# Values estimated by a neural network for possibly hypothetical materials

With ML-r²SCAN, we obtain for the Cu(Rh) alloy at 550 K a GB segregation free energy of -0.13 eV.
Calculations on the W(Cl) alloy at 400 K with ML-r²SCAN yield a GB segregation free energy of -2.81 eV.
With ML-r²SCAN, we obtain for the Ta(Re) alloy at 750 K a GB segregation free energy of -0.14 eV.
With ML-r²SCAN, we obtain for Hg in Cu at 850 K a GB segregation free energy of -0.51 eV.
Calculations on Te in Ta at 550 K with ML-r²SCAN yield a GB segregation free energy of -0.96 eV.
Calculations on the Rh(Cd) alloy at 850 K with ML-r²SCAN yield a GB segregation free energy of -0.58 eV.
With ML-r²SCAN, we obtain for the Au(Br) alloy at 550 K a GB segregation free energy of -0.57 eV.
Calculations on the Ag(Sr) alloy at 850 K with ML-r²SCAN yield a GB segregation free energy of -0.84 eV.
Calculations on the Mo(B) alloy at 550 K with ML-r²SCAN yield a GB segregation free energy of -2.96 eV.
Calculations on Br in Al at 700 K with ML-r²SCAN yield a GB segregation free energy of -1.61 eV.
Calculations on the Al(Mg) alloy at 550 K with ML-r²SCAN yield a GB segregation free energy of -0.32 eV.
With ML-r²SCAN, we obtain for the Rh(C) alloy at 900 K a GB segregation free energy of -0.72 eV.
Calculations on the Al(Cd) alloy at 900 K with ML-r²SCAN yield a GB segregation free energy of -0.37 eV.
Calculations on O in hcp Co at 500 K with ML-r²SCAN yield a GB segregation free energy of -0.91 eV.
With ML-r²SCAN, we obtain for the W(Tc) alloy at 850 K a GB segregation free energy of -0.59 eV.
Calculations on the Al(F) alloy at 900 K with ML-r²SCAN yield a GB segregation free energy of -0.72 eV.
Calculations on the Ru(Ir) alloy at 600 K with ML-r²SCAN yield a GB segregation free energy of -0.16 eV.
Calculations on Br in hcp Co at 550 K with ML-r²SCAN yield a GB segregation free energy of -1.12 eV.
Calculations on V in Al at 600 K with ML-r²SCAN yield a GB segregation free energy of -0.22 eV.
With ML-r²SCAN, we obtain for Zr in an hcp Co matrix (T = 500 K) a GB segregation free energy of -0.91 eV.
With ML-r²SCAN, we obtain for F in Al at 650 K a GB segregation free energy of -0.74 eV.
Calculations on the Al(Cd) alloy at 550 K with ML-r²SCAN yield a GB segregation free energy of -0.38 eV.
Calculations on Sc in Pd at 400 K with ML-r²SCAN yield a GB segregation free energy of -0.12 eV.
Calculations on the Pt(Rh) alloy at 900 K with ML-r²SCAN yield a GB segregation free energy of 0.06 eV.